Properties predicted by machine learning (not calculations).

Crystal; Symmetry; Case; Functional; E_vac − E_VBM [eV]
AsFO; No. 9; (010) surface, from the bulk band edges; ML-r2SCAN+rVV10; 6.90
GeMoO₄; No. 13; (011) surface, from the bulk band edges; ML-r2SCAN+U; 6.01
O₂Pb; No. 225; (111) surface, from the bulk band edges; ML-r2SCAN meta-GGA; 7.36
BF₄Li; No. 62; (100) surface, from the bulk band edges; ML-HSE06 hybrid DFT; 11.04